## WSe₂ monolayer/a-In₀.₈Zn₀.₂O₁.₄ interface
ML-r2SCAN with hybrid band edges results
remark: a learned potential made the glass; this method failed a lab check
conduction-band edge of In₀.₈Zn₀.₂O₁.₄ above that of WSe₂: -1.49 eV

## GaN/a-Pr₀.₆Sn₀.₄O₁.₇ interface
ML-r2SCAN with hybrid band edges results
remark: a learned potential made the glass; this method failed a lab check; 4f levels left out
conduction-band edge of Pr₀.₆Sn₀.₄O₁.₇ above that of GaN: 0.24 eV

## InP/a-Ge₀.₆Tm₀.₄O₁.₈ interface
ML-r2SCAN with hybrid band edges results
remark: a learned potential made the glass; this method failed a lab check; 4f levels left out
conduction-band edge of Ge₀.₆Tm₀.₄O₁.₈ above that of InP: 1.76 eV

## amorphous Y2O3 on monolayer MoS2
ML-r2SCAN with hybrid band edges results
remark: a learned potential made the glass; this method failed a lab check
conduction-band edge of Y₂O₃ above that of MoS₂: 3.39 eV

## GaAs/a-Sn₀.₆Si₀.₄O₂ interface
ML-r2SCAN with hybrid band edges results
remark: a learned potential made the glass; this method failed a lab check
conduction-band edge of Sn₀.₆Si₀.₄O₂ above that of GaAs: -0.11 eV

## 4H-SiC/a-Ti₀.₈Ga₀.₂O₁.₆₃N₀.₁₈ interface
ML-r2SCAN with hybrid band edges results
remark: a learned potential made the glass; this method failed a lab check
conduction-band edge of Ti₀.₈Ga₀.₂O₁.₆₃N₀.₁₈ above that of 4H-SiC: -0.45 eV

## InP/a-Be₀.₆Ge₀.₄O₁.₄ interface
ML-r2SCAN with hybrid band edges results
remark: a learned potential made the glass; this method failed a lab check
conduction-band edge of Be₀.₆Ge₀.₄O₁.₄ above that of InP: 2.25 eV

## Si/a-Sn₀.₇Nb₀.₃O₂.₁₅ interface
ML-r2SCAN with hybrid band edges results
remark: a learned potential made the glass; this method failed a lab check
conduction-band edge of Sn₀.₇Nb₀.₃O₂.₁₅ above that of Si: -0.53 eV